Estimates, from a fitted model

Each compound, then its ML-estimated elastic constant c44 [GPa]
EuTi0.8Nb0.2O3 (No. 221): 100
Cs3Sm2Br9: 6.3
S0.8O0.2F6: 2.34
selenium disulfide (SeS2): 9.2
Co2 Ir10 Rh6 Sb9: 59
F6 K2 W1: 16.0
Co3 Se1: 43.4
V0.9Nb0.1: 31.3
osmium disilicide (OsSi2) (No. 180): 126
O4 Re1 Sr2: 61
Li1.75Na0.25O: 52
Ni7 P3: 56
Mn3 V3 Zr1: 65
Ga0.3Te3Bi1.7: 25.2
Pt3Sb7: 54
Cl4 Cs1 Mg1 Rb1: 5.5
cobalt diboride (CoB2): 146
Cu1 Ga1 Lu1: 68
Y0.08S0.92O1.909: 6.9
Co2 Mn1: 112
Cr2 Rh1: 106
Hf0.9Lu0.1: 52
Ti(SO4)2: 38.3
Fe2Si0.3Hf0.7O4: 45.0
Mn0.9336Fe0.0094O: 75
In1 Pt4 Tm1: 80
dimagnesium carbide (Mg2C): 71
Zn0.74Fe0.18Ni0.04Mg0.04Al1.99O4 (No. 227): 147
Rb4PbCl8: 5.9
Ba1 F3 K1: 15.2
CsZnF3: 22.3
Zr0.01Ta1.99B: 194